Calculated results with some random noise added

Crystal & Space group & Case & Functional & Remark & Result \\
\hline
hexagonal lanthanum(III) oxide & - & (Zr_La–F_O) defect complex & approximate hybrid DFT (HSE06) & - & (0/-1) charge transition level below the CBM 0.91 eV \\
bixbyite indium sesquioxide & - & (v_O–Hf_In) defect complex & approximate hybrid DFT (HSE06) & - & (+2/+1) charge transition level below the CBM 0.2 eV \\
rutile stannic oxide & P42/mnm & (v_Sn–Nb_Sn) defect complex & approximate hybrid DFT (HSE06) & Nb_Sn–v_Sn(+1) can rearrange into a lower defect; the host may rearrange around Nb_Sn–v_Sn(+1); the host may rearrange around Nb_Sn–v_Sn(0); Nb_Sn–v_Sn can rearrange into a lower defect & (+1/0) charge transition level below the CBM 1.48 eV \\
monoclinic gallia & - & (In_Ga–C_O) defect complex & approximate hybrid DFT (HSE06) & - & (-1/-2) charge transition level below the CBM 0.57 eV \\